ML estimates for real and hypothetical materials (not calculations):

Calculations on the (001) surface of TlBiSiS4 (P21/c) with ML-r2SCAN+rVV10 yield an estimated electronic band gap of the surface of 2.16 eV.
With ML-r²SCAN, we obtain for Ga3NO3 (101) (Ima2) an estimated electronic band gap of the surface of 1.79 eV.
Calculations on the (0001) surface of Li2MnP2O7 (R-3) with ML-r2SCAN+U yield an estimated electronic band gap of the surface of 3.94 eV.
Calculations on the (100) surface of ZnHo2PdO5 (P4/mbm) with ML-r²SCAN (remark: 4f levels left out) yield an estimated electronic band gap of the surface of 1.81 eV.
Calculations on calcium pyroniobate (100) (Cmc21) with ML-r²SCAN yield an estimated electronic band gap of the surface of 2.92 eV.
Calculations on the (11-20) surface of RbCdZn2(BO3)2F (P-31c) with ML-r²SCAN yield an estimated electronic band gap of the surface of 2.41 eV.
Calculations on AgCuNa4P2 (001) (C2/m) with ML-r²SCAN yield an estimated electronic band gap of the surface of 0.86 eV.
Calculations on Al2Gd2O12SeSn2 (01-1) (P-1) with ML-r²SCAN yield an estimated electronic band gap of the surface of 2.67 eV.
With ML-r²SCAN, we obtain for BiKO4RbSb (103) (P212121) an estimated electronic band gap of the surface of 2.52 eV.
Calculations on indium monofluoride (010) (Imm2) with ML-r²SCAN yield an estimated electronic band gap of the surface of 1.27 eV.
Calculations on F6MnSrZn (10-12) (P-31c) with ML-r2SCAN+U yield an estimated electronic band gap of the surface of 3.52 eV.
Calculations on Ca2GdO6Sb (10-1) (P21/c) with ML-r²SCAN yield an estimated electronic band gap of the surface of 3.09 eV.